Task: estimate the ML-r²SCAN with HSE06's shift result for glassy Sr0.85Si0.15O1.15 (remark: a learned potential made the glass; this method failed a lab check).
Answer: predicted band gap energy by the Tauc method 4.18 eV

Q: What does ML-r²SCAN with HSE06's shift give for glassy Ge0.07Se0.93 (remark: a learned potential made the glass; this method failed a lab check)?
A: The predicted band gap energy by the Tauc method is 1.54 eV.

Task: estimate the ML-r²SCAN with HSE06's shift result for glassy Te0.6Ba0.36Ti0.04O1.64 (remark: a learned potential made the glass; this method failed a lab check).
Answer: predicted band gap energy by the Tauc method 3.81 eV

Q: What does ML-r²SCAN with HSE06's shift give for amorphous Zr96Ga4 oxide (remark: a learned potential made the glass; this method failed a lab check)?
A: The predicted band gap energy by the Tauc method is 5.06 eV.

Q: What does ML-r²SCAN with HSE06's shift give for glassy silicon boron oxynitride (B/(Si+B) = 0.29, N/(N+O) = 0.59) (remark: a learned potential made the glass; this method failed a lab check)?
A: The predicted band gap energy by the Tauc method is 4.86 eV.

Task: estimate the ML-r²SCAN with HSE06's shift result for amorphous Al47Sr34Co12Ga7 oxide (remark: a learned potential made the glass; this method failed a lab check).
Answer: predicted band gap energy by the Tauc method 4.47 eV

Q: What does ML-r²SCAN with HSE06's shift give for glassy Sb0.27Te0.25Se0.48 (remark: a learned potential made the glass; this method failed a lab check)?
A: The predicted band gap energy by the Tauc method is 0.88 eV.

Task: estimate the ML-r²SCAN with HSE06's shift result for glassy Ge0.05Te0.88S0.07 (remark: a learned potential made the glass; this method failed a lab check).
Answer: predicted band gap energy by the Tauc method 0.51 eV